Estimated by a model fitted to DFT

{"formula": "V₃S(110)/Ag₂GeS₃(110) interface", "xc": "estimated r2SCAN+rVV10", "remark": "this method failed a lab check: work of separation", "work of separation per unit area [J m-2]": 2.09}